Ti4V8Ga2Ge7C6 (space group R-3), (0001) surface / ML-r²SCAN / E_vac − EF: 5.11 eV
non-crystalline Se-As-Sb (37 at.% As and 6 at.% Sb, balance Se) / ML-HSE (remark: a learned potential made the glass) / predicted band gap Eg excluding band-tail states: 2.11 eV
BaY3Nb3Re4Ni (space group P-62m), (10-10) surface / ML-r²SCAN / E_vac − EF: 2.66 eV
MnTc7GeRh (space group Imma) / ML-r²SCAN / K0: 265 GPa
Rb2Mg5B4N8 (space group C2/c), V_{N}^{0} defect, N-rich / ML-r²SCAN / energy of formation: 4.35 eV
Zn2V2O7(021) covered by InGaSb2(100) [zincblende (110)] / ML-r²SCAN+rVV10 (remark: this method failed a lab check) / interfacial work of separation: 0.57 J/m^2
non-crystalline aluminum silicon strontium oxide (Al0.57Si0.24Sr0.19O1.525) / an ML model of a learned potential / ρ_mass: 3.05 g cm⁻³
non-crystalline As-Se-Ba-P (39 at.% Se, 14 at.% Ba and 4 at.% P, balance As) / ML-r²SCAN with HSE06's shift (remark: a learned potential made the glass; this method failed a lab check) / predicted Tauc bandgap Eg: 1.54 eV
Ca3BiN(110) covered by WSi2(110) / ML-r²SCAN+rVV10 with HSE06 band edges (remark: this method failed a lab check) / ΦBn: 0.90 eV
SF4 (space group P212121), Fr_{F} defect, at the chemical potential limit most favorable to the defect / ML-r²SCAN with HSE06 band edges (remark: further charges may be stable) / defect formation energy at mid-gap: 2.21 eV
Sr4GePtSe3S3F4 (space group P1) / ML-HSE / high-frequency dielectric constant ε∞: 4.88
Ba2Ge (space group Fm-3m), temperature: 300 K / ML-r²SCAN / lattice thermal conductivity without isotope scattering: 2.31 W/m·K
non-crystalline Te-Se-Si (36 at.% Se and 4 at.% Si, balance Te) / ML-r²SCAN+rVV10 (remark: a learned potential made the glass) / elastic modulus (E): 17.0 GPa
Hf2Be3Zn (space group P63/mmc), (0001) surface / an ML model of the study of adsorption in HSE06+D4 (starting from r²SCAN's structures) / F adsorption energy (HSE06+D4): -2.50 eV
KAl(CN2)2 (space group P-4n2), (112) surface / ML-r²SCAN / E_vac − E_VBM: 4.83 eV
a-ZrO2 with a crystalline Ti3SrN4 overlayer, with 4.5 interfacial O atoms per nm² / ML-r²SCAN (remark: a learned potential made the glass) / work of separation with slabs frozen at the interface geometry: 4.42 J/m^2
Ba2LaCu2GaO7 (space group Ima2) / ML-r²SCAN / hole effective mass: 0.61 m_0
La2MgTiO6 (lanthanum magnesium titanate) (space group P21/c), Sm dopant on a Mg site, growth conditions most conducive to defect formation / ML-r²SCAN with HSE06 band edges (remark: further charges may be stable) / defect formation energy at mid-gap: 0.03 eV
CsDyS2 (space group R-3m), F_{S} defect / ML-r²SCAN+rVV10 with HSE06 band edges (remark: further charges may be stable; 4f levels left out) / charge-state transition level (-/0) referenced to the VBM: 3.29 eV
RuGe(100) covered by α-W(110) / ML-r²SCAN+rVV10 with HSE06 band edges (remark: this method failed a lab check) / ΦBn: 0.36 eV
YFeSe3 (space group Pnma) / ML-HSE / predicted electronic band gap: 0.75 eV
Ta10C9 (space group C2/m), (100) surface / ML-r²SCAN / E_vac − EF: 3.59 eV
ThNbGe2 (space group Pmm2), (010) surface / ML-r²SCAN / ΔE_F* (r2SCAN): -2.34 eV
NiMoO3 (space group Cmcm), (130) surface, from the bulk band edges / ML-r²SCAN / E_vac − E_VBM: 4.49 eV
Ti3ScN (space group Cmcm), (010) surface / ML-r²SCAN / E_vac − EF: 3.41 eV
ScBeAsS (space group P3m1), (11-20) surface / ML-r²SCAN / E_vac − E_VBM: 5.06 eV
BH12RuN6O2F10 (space group P3) / ML-r²SCAN+rVV10 / me*: 33 m_0
HfCrZn5 (space group P4/mmm) / ML-r²SCAN / K0: 99 GPa
TlSr2TaO6 (space group P21/c) / ML-r²SCAN (remark: without LO-TO splitting) / ω_max(Γ): 760 1/cm
Zr4CN (space group I41md), (321) surface / ML-RPBE / energy of hydrogen adsorption with the revised Perdew–Burke–Ernzerhof (RPBE) functional: -1.22 eV
La8RuRh5 (space group I-4) / ML-r²SCAN / K0: 63 GPa
Sc2Pd3PtGa2 (space group Pn-3m) / ML-r²SCAN / K0: 149 GPa